Neural-network predictions for materials that may not exist (not calculations):

Mg16AlV3Pd5Pt15 (space group P-6m2) | ML-r²SCAN | elastic shear modulus: 55 GPa
mercuric tungstate (space group P2/m) | ML-HSE06 (remark: without LO-TO splitting) | highest Γ-point phonon frequency: 932 cm^-1
Ag2HgSiO3S (space group Cm), interstitial nickel | an ML model of the study of a defect (r2SCAN+rVV10, against HSE06's band edges) (remark: further charges may be stable) | defect formation energy for a midgap Fermi level, minimized over the allowed atomic chemical potentials: 1.60 eV
Zr3Al6Zn5NiPt7 (space group I4/mmm) | ML-r²SCAN | ωp: 3.95 eV
Ca2TiO4 (space group P2_1/c), native oxygen interstitial | ML-r2SCAN with HSE06 band edges (remark: further charges may be stable) | (-/0) level relative to the valence band maximum: 2.62 eV
SrCaZr2O6 (space group Cmcm), (101) surface | ML-r²SCAN | ionization potential (IP): 5.65 eV
silver zinc tin sulfide (001) with a nickel monoaluminide (111) overlayer | ML-r2SCAN+rVV10 with HSE06 band edges (remark: this method failed a lab check) | n-type Schottky barrier height: 0.19 eV
TlPbSe2 (space group P-3) | ML-HSE06 | predicted band gap: 0.09 eV
triiron silicide/Ga2AsSb (001) metal-semiconductor junction | ML-r²SCAN | specific interfacial energy: 2.00 J/m2
Ca2P2O7 (space group P321) | ML-HSE06 (remark: without LO-TO splitting) | highest Γ-point phonon frequency: 1208 cm^-1
Sc2TaAuN (space group P4/mmm) | ML-r²SCAN | bulk modulus B0: 167 GPa
Hg0.375Cd0.625S0.0625Se0.9375/Al0.0625Ga0.9375As0.6875Sb0.3125 interface (substrate: InP(001)) | ML-HSE06 + SOC (remark: this method failed a lab check) | hole barrier from Hg0.375Cd0.625S0.0625Se0.9375 into Al0.0625Ga0.9375As0.6875Sb0.3125: -0.71 eV